Predictions of a model fitted to DFT (not first-principles results)

We ran an ML model of a learned potential on melt-quenched amorphous Ge0.34Si0.14Te0.13S0.39 and found that its density (d) is 3.4 g/cm^3.

When amorphous Sb55Al24La21 oxide is calculated with an ML model of a learned potential, the density (d) is 4.7 g/cm^3.

When melt-quenched amorphous Ge0.22As0.24Se0.54 is calculated with an ML model of a learned potential, the density (d) is 4.2 g/cm^3.

We ran an ML model of a learned potential on melt-quenched amorphous Ge0.38Sb0.18Te0.38S0.06 and found that its density (d) is 5.4 g/cm^3.

We ran an ML model of a learned potential on melt-quenched amorphous Nb0.66Si0.26Sr0.04Ti0.04O2.29 and found that its density (d) is 3.9 g/cm^3.

We ran an ML model of a learned potential on melt-quenched amorphous Ga0.05As0.26Se0.69 and found that its density (d) is 4.3 g/cm^3.

When melt-quenched amorphous Ga0.1Ge0.03Sb0.84Te0.03 is calculated with an ML model of a learned potential, the density (d) is 5.7 g/cm^3.

We ran an ML model of a learned potential on amorphous Al49La36Si15 oxide and found that its density (d) is 4.3 g/cm^3.

We ran an ML model of a learned potential on melt-quenched amorphous silicon magnesium oxynitride (Mg/(Si+Mg) = 0.26, N/(N+O) = 0.23) and found that its density (d) is 2.6 g/cm^3.

We ran an ML model of a learned potential on melt-quenched amorphous Ge0.12As0.09Sb0.05Se0.74 and found that its density (d) is 4.2 g/cm^3.

We ran an ML model of a learned potential on melt-quenched amorphous Ga0.12Ge0.23Si0.04Se0.42S0.19 and found that its density (d) is 4.0 g/cm^3.

We ran an ML model of a learned potential on melt-quenched amorphous Si0.5Sc0.46Ti0.04O1.77 and found that its density (d) is 2.9 g/cm^3.